# A fitted model's guesses for real and hypothetical materials (not first-principles results)

When the Sb_Se defect in hexagonal Zr₂N₂Se (space group P6₃/mmc, #194) is calculated with ML-r²SCAN with HSE06 band edges (remark: further charges may be stable), the transition level above valence band (0/-1) is 0.59 eV.
We ran ML-r²SCAN+rVV10 with HSE06 band edges on Zn on In's site in AgCd2InSe4 (space group I-42m) (remark: further charges may be stable) and found that its transition level above valence band (0/-1) is 0.05 eV.
When the B_C defect in trigonal MgAl₂C₂ (space group P3̄m1, #164) is calculated with ML-r²SCAN with HSE06 band edges (remark: further charges may be stable), the transition level above valence band (0/-1) is 0.54 eV.
When the V_Al defect in triclinic Na₂Mg₅Al₄P₈ (space group P1, #1) is calculated with ML-hybrid DFT (HSE06) (remark: further charges may be stable), the transition level above valence band (0/-1) is 0.88 eV.
We ran ML-r²SCAN with HSE06 band edges on F on O's site in Mg2U3MoO14 (space group P21) (remark: further charges may be stable) and found that its transition level above valence band (0/-1) is 3.70 eV.
When the V_N defect in orthorhombic YIn₂N₃ (space group Cmc2₁, #36) is calculated with ML-DD-RSH-CAM (remark: further charges may be stable), the transition level above valence band (0/-1) is 2.24 eV.
When Li on Mg's site in BaMg2Sb2 (space group P-3m1) is calculated with ML-r²SCAN+rVV10 with HSE06 band edges (remark: further charges may be stable), the transition level above valence band (0/-1) is 0.02 eV.
When the Hf_Ta defect in hexagonal BiTa₇O₁₉ (space group P6̄c2, #188) is calculated with ML-r²SCAN with HSE06 band edges (remark: further charges may be stable), the transition level above valence band (0/-1) is 0.82 eV.
When the Sc_N defect in rhombohedral Y₂ScZrO₅N (space group R3m, #160) is calculated with ML-hybrid DFT (HSE06) (remark: further charges may be stable), the transition level above valence band (0/-1) is 3.64 eV.
We ran ML-hybrid DFT (HSE06) on In on Cd's site in CdSiAsP (space group I212121) (remark: further charges may be stable) and found that its transition level above valence band (0/-1) is 1.86 eV.
We ran ML-DD-RSH-CAM on the Sc_Si defect in cubic GeSi (space group F4̄3m, #216) (remark: further charges may be stable) and found that its transition level above valence band (0/-1) is 0.24 eV.
When the Oᵢ defect in hexagonal NdCuO₂ (space group P6₃/mmc, #194) is calculated with ML-r²SCAN with HSE06 band edges (remark: further charges may be stable; 4f levels left out), the transition level above valence band (0/-1) is 1.71 eV.
We ran ML-hybrid DFT (HSE06) on the S_In defect in monoclinic MnInSeS (space group Cc, #9) (remark: further charges may be stable) and found that its transition level above valence band (0/-1) is 0.67 eV.
We ran ML-hybrid DFT (HSE06) on the S_O defect in cubic Ba₂YSbO₆ (space group Fm3̄m, #225) (remark: further charges may be stable) and found that its transition level above valence band (0/-1) is 5.01 eV.
When Al on Sn's site in Ag2ZnSnTe4 (space group I-4) is calculated with ML-r²SCAN+rVV10 with HSE06 band edges (remark: further charges may be stable), the transition level above valence band (0/-1) is 0.03 eV.
We ran ML-DD-RSH-CAM on the Mg_Ga defect in monoclinic GaAl₇N₈ (space group Cm, #8) (remark: further charges may be stable) and found that its transition level above valence band (0/-1) is 1.33 eV.
We ran ML-hybrid DFT (HSE06) on O on F's site in BaZnGaF7 (space group P21/c) (remark: further charges may be stable) and found that its transition level above valence band (0/-1) is 3.06 eV.
We ran ML-r²SCAN+rVV10 with HSE06 band edges on the As_S defect in triclinic Cu₃AuS₂ (space group P1, #1) (remark: further charges may be stable) and found that its transition level above valence band (0/-1) is 0.13 eV.
When the Na_Pd defect in orthorhombic Na₂PdS₂ (space group Cmc2₁, #36) is calculated with ML-hybrid DFT (HSE06) (remark: further charges may be stable), the transition level above valence band (0/-1) is 0.41 eV.
We ran ML-hybrid DFT (HSE06) on the Be_Al defect in cubic Mg₃Al₂Si₃O₁₂ (space group Ia3̄d, #230) (remark: further charges may be stable) and found that its transition level above valence band (0/-1) is 1.03 eV.
When the Li_S defect in tetragonal Li₂YAlS₄ (space group I4̄2m, #121) is calculated with ML-DD-RSH-CAM (remark: further charges may be stable), the transition level above valence band (0/-1) is 3.81 eV.
When the S_F defect in monoclinic LiHo₃Ge₂O₈F₂ (space group C2/c, #15) is calculated with ML-r²SCAN with HSE06 band edges (remark: further charges may be stable; 4f levels left out), the transition level above valence band (0/-1) is 2.75 eV.
We ran ML-r²SCAN with HSE06 band edges on the Ta_Hf defect in o-HfO₂ (space group Pca2₁, #29) (remark: further charges may be stable) and found that its transition level above valence band (0/-1) is 5.06 eV.
When Ag on S's site in K2MgSiS4 (space group P4/nbm) is calculated with ML-r²SCAN+rVV10 with HSE06 band edges (remark: further charges may be stable), the transition level above valence band (0/-1) is 3.03 eV.